These calculated values have been blurred a little, so none is exact.

Checked the approximate HSE Em in the (0 0 1) plane for vacancy-mediated Mg diffusion on the Al sublattice in corundum Al2O3 (q = -4) (remark: 1 of the search's elastic bands or relaxations gave no result, which could hide a lower path; The guest and the vacancy have formal charges of one sign, so they may repel, and be kept together only by the definition) and got about 2.5 eV.
Estimated highest TS energy among impurity hops for vacancy-mediated Cl diffusion on the O sublattice in rhombohedral LaAlO3 (q = +3) (remark: The guest and the vacancy have formal charges of one sign, so they may repel, and be kept together only by the definition) (approximate HSE): 0.63 eV.
The approximate HSE value of the (+1/-1) charge transition level above the VBM for the H-Sn pair (H_i–Sn_Hf) in monoclinic HfO2 is 4.25 eV.
Density functional theory with approximate r2SCAN+rVV10 puts the ideal work of separation for the lithium chloride (100)/hexagonal molybdenum ditelluride (0001) interface at 0.15 J/m².
Turning to carbon replacing germanium or silicon at the interface between the Ge layer and the Si0.25Ge0.75(001) substrate (1.59 × 10¹⁴ atoms per square centimeter) (remark: the alloy is an ordered stand-in), the approximate HSE change in the band offsets of Ge relative to Si0.25Ge0.75 amounts to 0.0 eV.
In approximate HSE, the (-2/-4) charge transition level above the VBM associated with the Zn-Ge pair (Zn_Al–Ge_Al) in alpha-Al2O3 (R-3c) (remark: some electrons of Ge_Al–Zn_Al(-4) may be the host's own; Ge_Al–Zn_Al(-4) may not be converged) is 8.38 eV.
With the approximate r2SCAN (VASP, unrelaxed) functional, the electron SBH shift for P for Si in plane 4 (site 1, with 2 Ge and 2 Si as neighbours) at a contact of amorphous Ti0.62(Si,Ge)0.38 on Si0.5Ge0.5, sample 1 works out to about -0.8 eV.
